Crystal, Space group, System, Functional, Remark, Trap level Et − Ev (0/-1) [eV]
CaGa4O7, "C2/c, monoclinic", substitutional nitrogen impurity at the oxygen site, ML-r²SCAN with HSE06 band edges, further charges may be stable, 2.3
CH2HgN5, "P2_1/c, monoclinic", substitutional copper impurity at the carbon site, ML-HSE06, further charges may be stable, 1.8